Machine-learning estimates, not calculations

1. Pd$_2$Si(10$\bar{1}$0) (P$\bar{6}$2m) deposited on ScB$_2$(0001) (P6/mmm): ML-estimated r2SCAN+rVV10 ideal work of separation (W$_{sep}$) 3.8 J/m2
2. La(001) on NiSi(011) (MnP structure): ML-estimated r2SCAN+rVV10 (remark: this method has passed no lab check, and failed one on pairs that react) separation work 3.1 J/m2
3. Ta$_2$Se(001) (P4/nmm) deposited on K$_2$PdCl$_4$(001) (P4/mmm): ML-estimated r2SCAN+rVV10 (remark: this method failed a lab check: work of separation) ideal work of separation (W$_{sep}$) 0.2 J/m2
4. Fm-3m Co2MnSi(111) on P63mc CdBr2(0001): ML-estimated r2SCAN+rVV10 (remark: this method failed a lab check: work of separation) ideal work of separation (W$_{sep}$) 0.6 J/m2
5. CrO$_2$(101) (P4$_2$/mnm) deposited on InVO$_4$(010) (Cmcm): ML-estimated r2SCAN+rVV10 (remark: this method failed a lab check: work of separation) ideal work of separation (W$_{sep}$) 1.4 J/m2
6. P63/mmc K3Bi(0001) on F-43m GaSb(110): ML-estimated r2SCAN+rVV10 ideal work of separation (W$_{sep}$) 0.4 J/m2
7. MnGa(001) (P4/mmm) deposited on RuTe$_2$(100) (Pa$\bar{3}$): ML-estimated r2SCAN+rVV10 (remark: this method failed a lab check: work of separation) ideal work of separation (W$_{sep}$) 2.2 J/m2
8. ZrN(100) (Fm$\bar{3}$m) deposited on TaRu(111) (P4/mmm): ML-estimated r2SCAN+rVV10 ideal work of separation (W$_{sep}$) 3 J/m2
9. Nb$_6$C$_5$(11$\bar{1}$) (C2/m) deposited on Tm(10$\bar{1}$0) (P6$_3$/mmc): ML-estimated r2SCAN+rVV10 ideal work of separation (W$_{sep}$) 3.8 J/m2
10. TiTc(111) (Pm$\bar{3}$m) deposited on GaP(111)B (F$\bar{4}$3m): ML-estimated r2SCAN+rVV10 (remark: this method failed a lab check: work of separation) ideal work of separation (W$_{sep}$) 4.3 J/m2
11. I41/amd Sn(110) on P6/mmm LaCu2(10-11): ML-estimated r2SCAN+rVV10 ideal work of separation (W$_{sep}$) 2.1 J/m2
12. WB$_2$(0001) (P6$_3$/mmc) deposited on Mg(0001) (P6$_3$/mmc): ML-estimated r2SCAN+rVV10 ideal work of separation (W$_{sep}$) 3.4 J/m2
13. Mo$_5$Si$_3$(100) (I4/mcm) deposited on Nb$_2$C(100) (Pnma): ML-estimated r2SCAN+rVV10 ideal work of separation (W$_{sep}$) 4.1 J/m2
14. R-3m Bi2Te2Se(0001) on R3m KBrO3(11-20): ML-estimated r2SCAN+rVV10 ideal work of separation (W$_{sep}$) 0.2 J/m2
15. Rh(111) in contact with rutile-type ZnF$_2$(100): ML-estimated r2SCAN+rVV10 (remark: this method has passed no lab check, and failed one on pairs that react) separation work 0.6 J/m2
16. Pm-3m HfRu(100) on Fm-3m Th(111): ML-estimated r2SCAN+rVV10 ideal work of separation (W$_{sep}$) 5.1 J/m2